# Surrogate-model predictions (not simulated directly)

ZrInRhZn [I-4m2, no. 119] by ML-r2SCAN meta-GGA => ε1 at 633 nm 3.5
Ga5Co3Sb4 [P-6m2, no. 187] by ML-r2SCAN meta-GGA (remark: probably metallic, and in good metals electrons carry most of the heat) => κph,min 0.696 W/mK
Sr3ZrO5 [P-1, no. 2] by ML-r2SCAN meta-GGA => CB1–CB2 separation 0.39 eV
Sr2Zn3Ge [Pmm2, no. 25] by ML-r2SCAN meta-GGA => reflectance (λ = 550 nm) 51.2 %